Rough figures, taken from calculations and perturbed at random

At the approximate HSE06 level, the S(O)–Cu(i) center in baddeleyite-type HfO2 (remark: S_O–Cu_i(+6) may not be converged; a level of S_O–Cu_i may be missing) shows an ε(+4/+6) − Ev of 1.55 eV.

At the approximate HSE06 level, the C(Ga)–Ca(Ga) center in GaN shows an ε(0/+1) − Ev of 1 eV.

At the approximate HSE06 level, the V(Zn)–V(Zn) center in ZnSe (remark: v_Zn–v_Zn can rearrange into a lower defect) shows an ε(-4/-3) − Ev of 2.31 eV.

According to approximate HSE06, the Mg(C)–C(i) center in cubic diamond (C) (remark: Mg_C–C_i(+1) has rearranged away from the named sites) has an ε(-1/+1) − Ev of 2.77 eV.

According to approximate HSE06, the V(N)–H(i) center in Si2N2O [Cmc21] (remark: v_N–H_i(+4) may not be converged; v_N–H_i can rearrange into a lower defect; at or just beyond a band edge in HSE06) has an ε(+2/+4) − Ev of -0.59 eV.

At the approximate HSE06 level, the F(O)–F(i) center in bixbyite In2O3 [Ia-3] shows an ε(0/+1) − Ev of 0.57 eV.

According to approximate HSE06, the Zn(Al)–V(O) center in sapphire (Al2O3) (remark: at or just beyond a band edge in HSE06) has an ε(-2/-1) − Ev of 8.49 eV.

According to approximate HSE06, Ti on Si's site next to interstitial F in 4H-SiC [P63mc] has an ε(-1/+1) − Ev of 1.13 eV.